Formula & Space group & Method & ω$_p$ [eV] \\
\hline
Ag$_2$CaSi$_2$ & I4/mmm, No. 139 & ML-r2SCAN meta-GGA & 5.51 \\